Estimates for ideal, clean interfaces

| Compound | Theory | Remark | Work of separation [J/m²] |
|---|---|---|---|
| CaNb2O4(100) [Pbcm] on InP(100) [F-43m] | ML-predicted r²SCAN+rVV10 | - | 1.31 |
| ZrTe(11-20) [P-6m2] on PrCd(110) [Pm-3m] | ML-predicted r²SCAN+rVV10 | - | 1.57 |
| MnPd(110) [P4/mmm] on RbTbSe2(0001) [R-3m] | ML-predicted r²SCAN+rVV10 | this method failed a lab check: work of separation | 0.48 |
| AuSn(10-11) [P6_3/mmc] on SrHCl(001) [P4/nmm] | ML-predicted r²SCAN+rVV10 | this method failed a lab check: work of separation | 0.35 |
| F-43m NiMnSb(111) on P6/mmm YCo5(0001) | ML-predicted r²SCAN+rVV10 | - | 3.93 |
| Fm-3m Au(111) on I-42d AgInSe2(110) | ML-predicted r²SCAN+rVV10 | this method failed a lab check: work of separation | 0.92 |
| I41/amd ZrSiO4(100) on P-31m CdAs2O6(10-11) | ML-predicted r²SCAN+rVV10 | - | 0.82 |
| P-6m2 NbN(10-12) on I4/mcm CuAl2(110) | ML-predicted r²SCAN+rVV10 | - | 3.25 |
| Im-3m Cr(110) on I4/mmm Bi2O2Te(103) | ML-predicted r²SCAN+rVV10 | this method failed a lab check: work of separation | 2.5 |
| ZnSnAs2(100) [I-42d] on PdSe2(001) [Pbca] | ML-predicted r²SCAN+rVV10 | - | 0.58 |
| MgF2(110) [P4_2/mnm] on YNiSb(110) [F-43m] | ML-predicted r²SCAN+rVV10 | - | 1.18 |
| Fm-3m Cs2GeF6(110) on I-42m NiSi3P4(100) | ML-predicted r²SCAN+rVV10 | - | 0.18 |
| Mo3Al2C(100) [P4_132] on Mo2N(001) [I4_1/amd] | ML-predicted r²SCAN+rVV10 | - | 4.34 |
| C(110) [Fd-3m] on Sr3SiO(100) [Pnma] | ML-predicted r²SCAN+rVV10 | - | 1.66 |
| SrS2(112) [I4/mcm] on SnF3(100) [Fm-3m] | ML-predicted r²SCAN+rVV10 | - | 0.75 |
| ZnGeAs2(100) [I-42d] on CuScO2(11-20) [P6_3/mmc] | ML-predicted r²SCAN+rVV10 | - | 1.13 |